Estimates for ideal, clean interfaces

NbSb2(20-1)/Sr3V2O8(01-12) stack
functional: surrogate r2SCAN+rVV10
remark: this method failed a lab check: work of separation
W_sep: 0.6 J/m²

P-3m1 Sc2C(01-11) on Fd-3m Ge(100)
functional: surrogate r2SCAN+rVV10
remark: this method failed a lab check: work of separation
W_sep: 2 J/m²